These calculated values have been blurred a little, so none is exact.

Approximate PBE0 puts the transition level ε(1+/1-) measured from the VBM for a complex of a Ca dopant on a Ga site and a N dopant on an O site in monoclinic Ga2O3 (remark: Ca_Ga–N_O(+1) has rearranged away from the named sites; the host may rearrange around Ca_Ga–N_O(+1)) at about 2.6 eV.
When a complex of an In dopant on a Ga site and a Zn dopant on a Ga site in beta-Ga2O3 (C2/m, #12) is treated with approximate hybrid DFT (HSE06), the complex binding energy (isolated defects minus complex) for neutral defects is about 0.03 eV.
The approximate HSE06+SOC data give the valence band offset E_v(Si0.84375Ge0.15625) − E_v(Si0.59375Ge0.40625) for the Si1−xGex (x = 0.15625)/Si1−xGex (x = 0.40625) heterojunction, strained to Si (001) as -0.38 eV.
For a complex of a Si dopant on a Hf site and N at an interstitial site in m-HfO2, approximate hybrid DFT (HSE06) gives the metastable transition level ε(1+/0) measured from the VBM as about 2.74 eV.
Approximate hybrid DFT (HSE06) predicts the complex binding energy (isolated defects minus complex) for neutral defects for La on Sr's site next to Nb on Ti's site in tetragonal SrTiO3 (I4/mcm) (remark: sensitive to the host's soft mode; the perfect host can distort, which the reference lacks) to be -0.43 eV.
Estimated valence band offset E_v(BiTeCl) − E_v(WTeSe) for 1L-WTeSe/1L-BiTeCl (remark: unreliable, as it has next to no gap; this method failed a lab check: barrier for holes) (approximate r²SCAN+rVV10 with HSE06 band edges): about -1.7 eV.
Approximate DFT (r2SCAN) | substitutional Mn on the Al or Ga site at the Al0.25Ga0.75N/GaN(0001) heterointerface (2.85 x 10^14 cm^-2) | bulk-to-interface segregation energy ΔE_seg (Al0.25Ga0.75N bulk reference) | about 0.01 eV
In the case of Be on Al's site next to S on N's site in wurtzite AlN (P63mc), the complex binding energy (isolated defects minus complex) for Be_Al′ + S_N• ⇌ (Be_Al–S_N)× from approximate DFT (r2SCAN) is 1.65 eV.
When Pm-3m AuZn(100) on R3c ZnSnO3(11-20) (remark: this method failed a lab check: a barrier's change between two metals on one substrate) is treated with approximate r²SCAN+rVV10 with HSE06 band edges, the n-type Schottky barrier height is about -0.07 eV.
Based on approximate r²SCAN+rVV10, the interface separation energy for P4/nmm ZrS(001) on Pm-3m TiRe(100) is estimated at 2.71 J m⁻².
In the approximate DFT (r2SCAN) description of interstitial oxygen at the interface of germanium grown on (001)-oriented silicon (0.84 x 10^14 cm^-2) (remark: a nearly equal site gives another shift), the impurity-induced band-offset change (Ge minus Si) is about 0.0 eV.
When a N dopant on an O site in monoclinic InGaZnO4 (P2/m, #10, atomically ordered alloy) (remark: N_O(+5) may not be converged; N_O(+4) may not be converged) is treated with approximate DFT (r2SCAN), the transition level ε(5+/4+) measured from the VBM is about -1.3 eV.
